Properties predicted by machine learning for possibly hypothetical materials

GeSn (Sn content 12.5%)/In₀.₅₆₂₅Ga₀.₄₃₇₅As₀.₀₆₂₅P₀.₉₃₇₅ interface, (110) orientation, at the in-plane lattice constant of In₀.₇₅Al₀.₂₅As
functional: ML-HSE06 + spin-orbit coupling
remark: this method failed a lab check
CBM of the second layer relative to the first layer: 0.35 eV

In₀.₅₆₂₅Al₀.₁₂₅Ga₀.₃₁₂₅As/Al₀.₅₆₂₅Ga₀.₄₃₇₅As₀.₆₂₅Sb₀.₃₇₅ interface, (001) orientation, at the in-plane lattice constant of In₀.₃₇₅Ga₀.₆₂₅As
functional: ML-HSE06 + spin-orbit coupling
remark: this method failed a lab check
CBM of the second layer relative to the first layer: 0.86 eV

HgMgTe (Hg content 37.5%)/Hg₀.₁₈₇₅Cd₀.₈₁₂₅S₀.₄₃₇₅Te₀.₅₆₂₅ interface, (001) orientation, at the in-plane lattice constant of CdTe
functional: ML-HSE06 + spin-orbit coupling
remark: this method failed a lab check
CBM of the second layer relative to the first layer: -0.57 eV

In0.375Ga0.625As0.5625P0.4375/AlP on GaAs(001)
functional: ML-HSE06 + spin-orbit coupling
remark: this method failed a lab check
CBM of the second layer relative to the first layer: -0.23 eV